Q: What does ML-r²SCAN+rVV10 give for Mg₂P₂Se₆ (C2/m, #12)?
A: The shear modulus is 17.7 GPa.

Q: What does an ML model of a dielectric-dependent hybrid+SOC give for AgNbO3/Ba0.5Pb0.5HfO3 on BaSnO3(001) (remark: this method failed a lab check)?
A: The electron barrier from the first layer into the second is 1.90 eV.

Q: What does ML-HSE06 give for a vacancy on the nitrogen sublattice (VN) in Ge₃N₄ (Fd-3m, #227) (remark: further charges may be stable)?
A: The transition level above valence band (0/-1) is 3.07 eV.

Q: What does ML-r²SCAN+rVV10 give for the cesium rubidium bismuth chloride Cs₂RbBiCl₆ (Fm-3m, #225)?
A: The formation energy is -1.93 eV/atom.

Task: estimate the ML-r2SCAN result for K4MgF6 (R-3c).
Answer: electron effective mass 0.56 m_e

Task: estimate the ML-r²SCAN+rVV10 result for a film of VH₂ (111) [Fm-3m] on ZrH₂ (101) [I4/mmm] (remark: this method failed a lab check).
Answer: work of separation 2.28 J/m²

Q: What does ML-r²SCAN+rVV10 give for amorphous 59Nb₂O₅–41Al₂O₃ (mol%) (remark: a learned potential made the glass)?
A: The Young's modulus is 91 GPa.

Q: What does ML-r2SCAN give for the scandium tungsten carbide ScWC₂ (P6₃/mmc, #194)?
A: The shear modulus is 142 GPa.

Task: estimate the ML-r2SCAN result for Sr₆Sc₂Ti₄Mn₃Zn₃N₈ (P4/mmm, #123).
Answer: estimated band gap 0.00 eV

Task: estimate the ML-r2SCAN result for the Cs-K-Ga compound Cs₂KGa₉ (I-4m2, #119).
Answer: mean lattice thermal conductivity with one isotope of each element at 300 K by the Boltzmann equation in r2SCAN 1.19 W/(m K)

Q: What does ML-r²SCAN+rVV10 with HSE06 band edges give for Ni (111) on LaGaO₃ (120)?
A: The electron barrier is 2.49 eV.

Q: What does ML-r²SCAN+rVV10 give for a film of ScPt (110) [Pm-3m] on CuAl (10-1) [C2/m] (remark: this method failed a lab check)?
A: The work of separation is 2.68 J/m².